A machine-learned model estimated all of the following values to approximate the stated functional; they are not calculations or measurements. Some random noise has been added.

Next is the complex formed by Sc replacing Ge and La replacing Ge in zinc blende Si0.5Ge0.5 (ordered alloy structure), where ML-estimated hybrid DFT (HSE06) puts the complex binding energy for neutral defects (energy cost of separating the pair) at 1.7 eV.
The value we adopt for the ML-estimated hybrid DFT (HSE06) pairing energy (energy cost of separating the pair) for neutral defects of Ba substituting for Si paired with Ba substituting for Ge (BaSi–BaGe) in zinc-blende SiGe (ordered alloy) is 2.26 eV.
What does ML-estimated hybrid DFT (HSE06) give for the binding energy (positive if they attract) (between neutral defects) of C_Ge–Ni_i in diamond-cubic germanium (Fd-3m, #227)? 0.36 eV.
Method: ML-estimated hybrid DFT (HSE06); property: binding energy of the complex (energy cost of separating the pair) for neutral pair from neutral constituents; structure: the Cu-Li pair (Cu<sub>Si</sub>–Li<sub>Ge</sub>) in zinc-blende Si<sub>0.5</sub>Ge<sub>0.5</sub> (F-43m, No. 216, an ordered alloy); value: 2.1 eV.
ML-estimated hybrid DFT (HSE06) | the As2C2V complex in diamond-cubic germanium (Fd-3m) | total binding energy (fully separated minus clustered, neutral charge states throughout) | 3.7 eV
Applied to a substitutional manganese impurity paired with a substitutional hafnium impurity in germanium (Ge), ML-estimated hybrid DFT (HSE06) gives the binding energy (positive if they attract) (between neutral defects) as 1.61 eV.
